Estimates from a network trained on simulations for possibly hypothetical materials (not first-principles results).

Calculations on interstitial H in BaSb2O6 (space group P-31m) with an ML model of the study of a defect (r²SCAN, against HSE06's band edges, with one trapped carrier's self-interaction removed) (remark: further charges may be stable) yield a defect formation energy for a midgap Fermi level, minimized over the allowed atomic chemical potentials of -0.08 eV. Calculations on LaScCoS4 (space group Fd-3m) with ML-r²SCAN and PBEsol+U yield an ion-clamped dielectric constant of 8.6. With ML-DFT-r2SCAN, we obtain for Sr23Hf4SnO32 (space group Cmmm) a formation enthalpy of -3.10 eV per atom. With ML-DFT-r2SCAN, we obtain for the orthorhombic SrCuO2(131) surface (from the bulk band edges) a valence band maximum below the vacuum level of 4.13 eV. Calculations on melt-quenched amorphous WTiSrON (16.5 at.% W, 12.5 at.% Ti, 4.7 at.% Sr, 40.4 at.% O and 25.9 at.% N) with ML-r²SCAN+rVV10 (remark: a learned potential made the glass) yield an energy of formation from the elements of -2.12 eV per atom. With ML-r²SCAN with HSE06's shift, we obtain for a-Hf–In–As (54 at.% Hf, 30 at.% In and 16 at.% As) (remark: a learned potential made the glass; this method failed a lab check) a predicted Tauc gap energy ET of 2.25 eV. With ML-DFT-r2SCAN, we obtain for La8CoAu2 (space group C2/m) a bulk elastic modulus of 34.9 GPa. With ML-DFT-r2SCAN, we obtain for Ca2Nb2O7 (space group Cmc2_1) (remark: without LO-TO splitting) a top zone-centre optical mode of 881 cm-1.